At the ML-HSE06 level, AuErNi in No. 166 (remark: 4f levels left out) shows an estimated band gap of 0.00 eV.
According to ML-r2SCAN with hybrid band edges, a WSe₂ monolayer channel with an a-La₀.₇Zr₀.₃O₁.₄₁N₀.₁₆ dielectric (remark: a learned potential made the glass; this method failed a lab check) has a conduction band discontinuity (La₀.₇Zr₀.₃O₁.₄₁N₀.₁₆ minus WSe₂) of 2.71 eV.
At the ML-r2SCAN, quasi-harmonic to first order level, Al₂C₂N₂Ni₃Ti₃ in No. 160 shows a mean linear thermal expansion coefficient at 300 K from r2SCAN of 7.9 ppm/K.
According to ML-r2SCAN with hybrid band edges, a 4H-SiC channel with an a-Ta₀.₅P₀.₅O₁.₇₁N₀.₁₉ dielectric (remark: a learned potential made the glass; this method failed a lab check) has a conduction band discontinuity (Ta₀.₅P₀.₅O₁.₇₁N₀.₁₉ minus 4H-SiC) of 1.29 eV.
According to ML-r²SCAN, MgAu2GeS4 in I-42m has a m_h* of 0.85 m_0.
At the ML-r2SCAN+rVV10 with HSE06 band edges level, AgMg(110) in contact with Al₂O₃(100) (β-gallia structure) shows a barrier height Φ_Bn of 1.91 eV.
At the ML-r²SCAN level, Ba₆Fe₆Y in No. 71 shows a plasma frequency of 1.52 eV.
According to ML-r2SCAN+rVV10, Bi₃CsZn₄ in No. 140 has a heat of formation of -0.12 eV per atom.
At the ML-r2SCAN and r2SCAN+rVV10 level, Al₂Au₂SeTe₃ in No. 5 shows a high-frequency dielectric constant of 8.7.
According to ML-r²SCAN, a (111)-oriented surface of Al₃B₁₅ScTi₂Zr₆ in No. 115 has a work function of 4.00 eV.
According to ML-HSE06, a Te_O center in GeMgO₃ in No. 148 (remark: further charges may be stable) has a (−1/0) CTL above the VBM of 5.32 eV.
According to ML-r2SCAN with HSE06's shift, amorphous Bi₀.₇₆Si₀.₂₄O₁.₆₂ (remark: a learned potential made the glass; this method failed a lab check) has an estimated optical band gap (Tauc) of 3.50 eV.
At the ML-r2SCAN+rVV10 with HSE06 band edges level, a Br_S center in Ce₄NpS₁₀ in No. 87 (remark: further charges may be stable) shows a (0/+1) CTL above the VBM of 1.31 eV.
At the ML-r2SCAN+rVV10 level, Ag₂RbSb₂Sc in No. 164 shows an estimated band gap of 0.00 eV.
At the ML-r²SCAN level, GeHo₂PSe₂ in No. 156 shows a K_0 of 49.4 GPa.
At the ML-r²SCAN level, Mn₃Ta deposited on a-HfSiO₄ (remark: a learned potential made the glass) shows an unrelaxed W_sep of 1.96 J m-2.
According to ML-r2SCAN+rVV10 with HSE06 band edges, Rh(001) in contact with BaWO₄(101) (scheelite type) has a barrier height Φ_Bn of 2.55 eV.
According to ML-r2SCAN+rVV10 with HSE06 band edges, GaTe monolayer supported on TaSe₂ (remark: this method failed a lab check) has a barrier height Φ_Bn of 1.66 eV.
At the ML model of a dielectric-dependent hybrid + SOC level, the Ba₀.₅Ca₀.₅HfO₃/SrZr₀.₅Sn₀.₅O₃ heterojunction on NdScO₃(001) (remark: this method failed a lab check) shows a valence band offset ΔE_v (positive if lower in SrZr₀.₅Sn₀.₅O₃) of 0.22 eV.
According to ML-r2SCAN+rVV10, Ba3OS2 in Amm2 has a heat of formation of -2.50 eV per atom.
At the ML-r²SCAN level, a (001)-oriented surface of AgPd₇ in No. 47 shows a r²SCAN adsorption energy of Cl of -1.07 eV.
At the ML-r2SCAN+rVV10 with HSE06 band edges level, Nb(100) on top of YN(100) (remark: this method failed a lab check) shows a barrier height Φ_Bn of -0.25 eV.
At the ML-PBEsol level, Ca₄Ir₃ in No. 31 shows a K_0 of 65 GPa.
According to ML-r2SCANh, Bi₂O₅Pt in No. 36 has a static dielectric constant κ of 29.5.
At the ML-r2SCAN+rVV10 with HSE06 band edges level, PdAs₂(110) on top of t-HfO₂(100) (remark: this method failed a lab check) shows a barrier height Φ_Bn of 2.61 eV.
According to ML-r2SCAN with HSE06 band edges, Nb₃Ga on a CdS(000-1) substrate (remark: this method failed a lab check) has a barrier height Φ_Bn of 0.48 eV.
According to ML-r2SCAN+rVV10 with HSE06 band edges, a F_Se center in SSeSi in No. 14 (remark: further charges may be stable) has a (−1/0) CTL above the VBM of 2.26 eV.
At the ML-DD-RSH-CAM level, a N_S center in Cu₂La₂O₂STe in No. 99 (remark: further charges may be stable) shows a (−1/0) CTL above the VBM of 0.73 eV.
At the ML-r²SCAN level, the Au(Pd) alloy at 650 K shows a ΔG_seg (bulk → GB) of -0.06 eV.
According to ML-HSE06 + SOC, the Al₀.₆₈₇₅Ga₀.₃₁₂₅N/In₀.₂₅Al₀.₅₆₂₅Ga₀.₁₈₇₅N heterojunction on GaN(10−10) (remark: this method failed a lab check) has a valence band offset ΔE_v (positive if lower in In₀.₂₅Al₀.₅₆₂₅Ga₀.₁₈₇₅N) of -0.25 eV.
According to ML-r²SCAN, amorphous Co₀.₅₈B₀.₃₂Si₀.₁ (remark: a learned potential made the glass) has a mass density of 7.45 g/cm3.
At the ML-r2SCAN+rVV10 with HSE06 band edges level, InP(110) deposited on BaAgP(10-12) shows a valence band offset ΔE_v (positive if lower in BaAgP) of -0.90 eV.